# Machine-learning estimates for materials that may not exist (not simulated directly)

amorphous Sm₀.₆Si₀.₄O₁.₇/Si insulator-semiconductor interface by ML-r²SCAN with hybrid band edges (remark: a learned potential made the glass; this method failed a lab check; 4f levels left out) → conduction band offset (Sm₀.₆Si₀.₄O₁.₇ relative to Si) 2.1 eV